ML-r2SCAN+rVV10 predicts that ZrSnSe [P4/nmm] has an estimated electronic band gap of 0.0 eV. ML-RPBE predicts that Ga<sub>2</sub>IrRhMn<sub>2</sub>Ti<sub>2</sub> (112) [No. 115] has a DFT (RPBE) adsorption energy for N* of -1.0 eV. ML-DFT-HSE06 gives Mg on Zr's site in Ag2MgZrO4 [I-4] (remark: further charges may be stable) an acceptor ionization energy (−1/0) of 0.8 eV. ML-DFT-r2SCAN predicts that Sb<sub>4</sub>Nb<sub>3</sub>Al (001) [No. 47] has a DFT-r2SCAN NH<sub>3</sub> adsorption energy of -0.8 eV. ML-r2SCAN+rVV10 predicts that the Pt(110)/single-layer MoS<sub>2</sub> junction has an unrelaxed work of adhesion of 1.7 J/m2. ML-r2SCAN+rVV10 with HSE06 band edges predicts that Pm-3m ScPd3(110) on I4/mmm Ca4Sb2O(001) (remark: this method failed a lab check) has a Schottky barrier to the conduction band of 0.7 eV. ML-DFT-r2SCAN predicts that a neutral O monovacancy in NbMgYCaO<sub>6</sub> [No. 4] (O-rich) has a formation energy E<sub>f</sub> of 6.8 eV. ML-DFT-r2SCAN gives Al<sub>3</sub>Zn<sub>9</sub>B<sub>4</sub> (aluminum zinc boride) [No. 97] an enthalpy of formation of 0.1 eV atom⁻¹. ML-DFT-PBEsol gives Zr5FeSi2N [C2/c] an intrinsic resistivity at 300 K of 167 micro-ohm cm. ML-r2SCAN+U predicts that a neutral Mn monovacancy in trimanganese tellurate (Mn<sub>3</sub>TeO<sub>6</sub>) [No. 148] (Mn-rich) has a formation energy E<sub>f</sub> of 4.2 eV. ML-DFT-r2SCAN predicts that Zn<sub>3</sub>Ca<sub>9</sub>BN<sub>9</sub> [No. 71] has an enthalpy of formation of -0.9 eV atom⁻¹. ML-DFT-HSE06 gives Ag<sub>6</sub>Ca<sub>3</sub>As<sub>4</sub>S<sub>12</sub> [No. 146] an estimated electronic band gap of 2.6 eV. ML-DFT-r2SCAN predicts that the (01-15) surface of CeZnPN [R-3m] (from the bulk band edges) has an ionization potential (IP) of 4.4 eV. ML-DFT-HSE06 predicts that HgCrYO<sub>3</sub>F<sub>2</sub> (0001) [No. 176] (from the bulk band edges) has an ionization potential (IP) of 7.2 eV. ML-r2SCAN+rVV10 predicts that the In(101)/single-layer MoS<sub>2</sub> junction has an unrelaxed work of adhesion of 0.5 J/m2. ML-DFT-r2SCAN gives the (310) surface of LaSc2N3 [Cmc21] (from the bulk band edges) an ionization potential (IP) of 3.0 eV. ML-DFT-r2SCAN predicts that CuZr on a-HfO<sub>2</sub> (remark: a learned potential made the glass; this method failed a lab check) has a Φ<sub>m</sub>,eff of 3.6 eV. ML-DFT-r2SCAN gives Zn<sub>2</sub>OSe (01-11) [No. 143] an ionization potential (IP) of 5.9 eV. ML-r2SCAN with HSE06 band edges predicts that the SiGe(110)/V<sub>3</sub>Sn interface (remark: this method failed a lab check) has a Schottky barrier to the conduction band of 0.6 eV. ML-DFT-r2SCAN gives the CdS(10-10)/ZrGe interface an interface energy per unit area of -0.3 J/m2. ML-r2SCAN with hybrid band edges gives the a-Ca<sub>2</sub>Nb<sub>2</sub>O<sub>7</sub>/single-layer MoTe<sub>2</sub> interface (remark: a learned potential made the glass; this method failed a lab check) a ΔE<sub>c</sub> (Ca<sub>2</sub>Nb<sub>2</sub>O<sub>7</sub> minus MoTe<sub>2</sub>) of 1.5 eV. ML-DFT-r2SCAN predicts that the W impurity in Pd at T = 550 K has a grain-boundary segregation free energy ΔG<sub>seg</sub> of -0.2 eV. ML-r2SCAN+rVV10 with HSE06 band edges predicts that Sb(0001) on Bi<sub>2</sub>O<sub>3</sub>(010) has a Schottky barrier to the conduction band of 1.5 eV. ML-DFT-r2SCAN gives MgRuO<sub>4</sub> (magnesium ruthenium oxide) [No. 82] a modulus of rigidity of 6 GPa.